Estimates for ideal, clean interfaces

* Pt(111) on top of LiF(110): surrogate r2SCAN+rVV10 (remark: this method failed a lab check: a work of adhesion's change between two substrates) ideal work of separation 0.6 J/m^2
* P21/c MoO2(010) on Fm-3m Ni(100): surrogate r2SCAN+rVV10 ideal work of separation 2.1 J/m^2
* YB₆(111) [Pm-3m] on top of AuBr(001) [P4₂/ncm]: surrogate r2SCAN+rVV10 (remark: this method failed a lab check: work of separation) ideal work of separation 0.4 J/m^2
* AlO₂H(100) [Pnma] on top of Ba₃TiS₅(001) [I4/mcm]: surrogate r2SCAN+rVV10 ideal work of separation 0.7 J/m^2
* IrO₂(100) [P4₂/mnm] on top of K₂S(110) [Fm-3m]: surrogate r2SCAN+rVV10 (remark: this method failed a lab check: work of separation) ideal work of separation 1.3 J/m^2
* Pnnm Zr2Se(100) on Pm-3m LuMg(110): surrogate r2SCAN+rVV10 ideal work of separation 1.9 J/m^2
* PdCoO₂(01-12) [R-3m] on top of Na₃AgO₂(011) [Ibam]: surrogate r2SCAN+rVV10 (remark: this method failed a lab check: work of separation) ideal work of separation 1.2 J/m^2
* BiVO₄(010) [C2/c] on top of C(100) [Fd-3m]: surrogate r2SCAN+rVV10 ideal work of separation 1.4 J/m^2
* ScSb(100) [Fm-3m] on top of PbSe(110) [Fm-3m]: surrogate r2SCAN+rVV10 (remark: this method failed a lab check: work of separation) ideal work of separation 0.9 J/m^2
* Ag(100) [Fm-3m] on top of TmNiSb(100) [F-43m]: surrogate r2SCAN+rVV10 (remark: this method failed a lab check: work of separation) ideal work of separation 2 J/m^2
* P63/mmc Ru(0001) on I-42m Cu2ZnGeSe4(001): surrogate r2SCAN+rVV10 (remark: this method failed a lab check: work of separation) ideal work of separation 1.9 J/m^2
* MgGeN₂(010) [Pna2₁] on top of RbO(011) [Immm]: surrogate r2SCAN+rVV10 ideal work of separation 0.4 J/m^2
* Cu₃Sn(100) [Pmmn] on top of RhF₃(01-12) [R-3c]: surrogate r2SCAN+rVV10 (remark: this method failed a lab check: work of separation) ideal work of separation 1.8 J/m^2
* WC(10-10) [P-6m2] on top of InAs(100) [F-43m]: surrogate r2SCAN+rVV10 (remark: this method failed a lab check: work of separation) ideal work of separation 2.2 J/m^2
* TaNi₂(110) [I4/mmm] on top of PrB₆(111) [Pm-3m]: surrogate r2SCAN+rVV10 ideal work of separation 3.1 J/m^2
* IrO₂(110) [P4₂/mnm] on top of Ba₂BiSbO₆(01-12) [R-3]: surrogate r2SCAN+rVV10 (remark: this method failed a lab check: work of separation) ideal work of separation 1.3 J/m^2
* Cd(0001) on top of Ti-terminated Ti₃SiC₂(0001): surrogate r2SCAN+rVV10 (remark: this method has passed no lab check, and failed one on pairs that react) ideal work of separation 3.1 J/m^2
* PtS(100) [P4₂/mmc] on top of RbHoS₂(0001) [R-3m]: surrogate r2SCAN+rVV10 ideal work of separation 0.7 J/m^2
* R-3m KErTe2(10-14) on P-4m2 CdZnTe2(100) [zincblende (110)]: surrogate r2SCAN+rVV10 ideal work of separation 0.4 J/m^2
* LaCu₂(10-11) [P6/mmm] on top of CdBr₂(0001) [P6₃mc] [4H polytype]: surrogate r2SCAN+rVV10 (remark: this method failed a lab check: work of separation) ideal work of separation 0.5 J/m^2
* TaO₂(110) [P4₂/mnm] on top of BaWO₄(101) [I4₁/a]: surrogate r2SCAN+rVV10 (remark: this method failed a lab check: work of separation) ideal work of separation 1.1 J/m^2
* LiI(111) [Fm-3m] on top of RbTmO₂(10-14) [R-3m]: surrogate r2SCAN+rVV10 ideal work of separation 0.7 J/m^2
* Na(110) [Im-3m] on top of NbGe₂(10-10) [P6₂22]: surrogate r2SCAN+rVV10 ideal work of separation 1.3 J/m^2
* PtGe(101) [Pnma] on top of Ni₂B(110) [I4/mcm]: surrogate r2SCAN+rVV10 ideal work of separation 3.7 J/m^2
* CuZn(110) on top of SrF₂(111): surrogate r2SCAN+rVV10 (remark: this method failed a lab check: a work of adhesion's change between two substrates) ideal work of separation 0.4 J/m^2
* I41/amd Sn(101) on I41/amd ThCl4(101): surrogate r2SCAN+rVV10 (remark: this method failed a lab check: work of separation) ideal work of separation 0.2 J/m^2
* Cs₂GeF₆(110) [Fm-3m] on top of SrCuAs(10-10) [P6₃/mmc]: surrogate r2SCAN+rVV10 ideal work of separation 0.5 J/m^2
* Mo(110) [Im-3m] on top of Na₃As(0001) [P6₃/mmc]: surrogate r2SCAN+rVV10 (remark: this method failed a lab check: work of separation) ideal work of separation 1.3 J/m^2
* Zr₂Ni(101) [I4/mcm] on top of CdO(100) [Fm-3m]: surrogate r2SCAN+rVV10 (remark: this method failed a lab check: work of separation) ideal work of separation 3.3 J/m^2
* Ag₃Sn(001) [Pmmn] on top of HfRu(110) [Pm-3m]: surrogate r2SCAN+rVV10 ideal work of separation 2.9 J/m^2
* MnF₂(100) [P4₂/mnm] on top of Ca₃WO₆(10-1) [P2₁/c]: surrogate r2SCAN+rVV10 ideal work of separation 1.6 J/m^2
* Fd-3m HfMo2(100) on R3m BaTiO3(11-20): surrogate r2SCAN+rVV10 (remark: this method failed a lab check: work of separation) ideal work of separation 2.1 J/m^2